Surrogate-model predictions

α-Al2O3 (R-3c), complex of P on the O site and an extra, interstitial Fe atom / estimated HSE06 (remark: shallow levels aren't counted) / E(+3/+2) − E_VBM 1.96 eV